# Machine-learning estimates

compound & space group & theory & remark & result \\
\hline
BiTe2Tl & R-3m, No. 166 & ML-r2SCAN and r2SCAN+rVV10 & - & static permittivity 97 \\
junction between HgMgS (Hg content 50%) and MgS0.8125Se0.125Te0.0625 grown on InP(001) & - & ML-HSE06 + SOC & this method failed a lab check & hole barrier from the first layer into the second 0.08 eV \\